Q: What does ML-r2SCAN+rVV10 give for BaSe$_{2}$F$_{10}$ in I$\bar{4}$c2, #120?
A: The bandgap pressure coefficient α$_{P}$ is -46 meV/GPa.

Task: estimate the ML-DFT-r2SCAN result for Ca2CoTaO6 in P21/c.
Answer: bandgap pressure coefficient α$_{P}$ 16 meV/GPa

Q: What does ML-r2SCAN+rVV10 give for GeH$_{3}$F in P2$_{1}$/c, #14?
A: The bandgap pressure coefficient α$_{P}$ is -112 meV/GPa.

Q: What does ML-DFT-r2SCAN give for Sr$_{24}$HfSn$_{3}$O$_{32}$ in Pm$\bar{3}$m, #221?
A: The bandgap pressure coefficient α$_{P}$ is 41 meV/GPa.

Task: estimate the ML-DFT-r2SCAN result for cubic zirconium pyrovanadate in Pa$\bar{3}$, #205.
Answer: bandgap pressure coefficient α$_{P}$ 27 meV/GPa

Q: What does ML-r2SCAN+rVV10 give for Cd3AsP2 in P-62m?
A: The bandgap pressure coefficient α$_{P}$ is 31 meV/GPa.

Q: What does ML-r2SCAN+U give for orthorhombic NaRuF4 in Pbcn?
A: The bandgap pressure coefficient α$_{P}$ is -9 meV/GPa.

Task: estimate the ML-r2SCAN+rVV10 result for BaCdSnSe$_{4}$ in Fdd2, #43.
Answer: bandgap pressure coefficient α$_{P}$ 22 meV/GPa

Task: estimate the ML-r2SCAN+U result for Hg3MgO4 in Pmn21.
Answer: bandgap pressure coefficient α$_{P}$ -3 meV/GPa

Q: What does ML-r2SCAN+U give for MgW$_{2}$V$_{2}$O$_{12}$ in P1, #1?
A: The bandgap pressure coefficient α$_{P}$ is 4 meV/GPa.

Task: estimate the ML-DFT-r2SCAN result for Ba$_{5}$SiTc$_{2}$Mo$_{2}$O$_{15}$ in Fm$\bar{3}$m, #225.
Answer: bandgap pressure coefficient α$_{P}$ -12 meV/GPa

Q: What does ML-DFT-r2SCAN give for Li$_{2}$TiS$_{3}$ in C2/m, #12?
A: The bandgap pressure coefficient α$_{P}$ is -32 meV/GPa.

Q: What does ML-DFT-r2SCAN give for K3AgMoN2O9 in P63?
A: The bandgap pressure coefficient α$_{P}$ is -71 meV/GPa.

Task: estimate the ML-r2SCAN+U result for Ta$_{2}$NbV$_{2}$InPt$_{2}$O$_{16}$ in C2/m, #12.
Answer: bandgap pressure coefficient α$_{P}$ 1 meV/GPa

Q: What does ML-r2SCAN+rVV10 give for Sr$_{5}$In$_{4}$Te$_{4}$Se$_{7}$ in R$\bar{3}$, #148?
A: The bandgap pressure coefficient α$_{P}$ is 36 meV/GPa.

Q: What does ML-r2SCAN+rVV10 give for Zn2SeS in R3m?
A: The bandgap pressure coefficient α$_{P}$ is 53 meV/GPa.

Q: What does ML-r2SCAN+rVV10 give for (O$_{2}$)BiF$_{6}$ in P$\bar{1}$, #2?
A: The bandgap pressure coefficient α$_{P}$ is -17 meV/GPa.

Task: estimate the ML-DFT-r2SCAN result for MgBe3CdHg3S8 in P-1.
Answer: bandgap pressure coefficient α$_{P}$ 42 meV/GPa

Task: estimate the ML-DFT-r2SCAN result for BeZnS$_{2}$ in R3m, #160.
Answer: bandgap pressure coefficient α$_{P}$ -21 meV/GPa

Q: What does ML-r2SCAN+rVV10 give for CaSrSnSe$_{3}$ in Cmcm, #63?
A: The bandgap pressure coefficient α$_{P}$ is -59 meV/GPa.

Task: estimate the ML-r2SCAN+U result for RbMoS(AsS4)I in P4/nmm.
Answer: bandgap pressure coefficient α$_{P}$ -59 meV/GPa

Q: What does ML-r2SCAN+U give for NiAlF6 in R-3?
A: The bandgap pressure coefficient α$_{P}$ is 8 meV/GPa.

Q: What does ML-r2SCAN+rVV10 give for BaSrMnSe$_{3}$ in Cmcm, #63?
A: The bandgap pressure coefficient α$_{P}$ is -57 meV/GPa.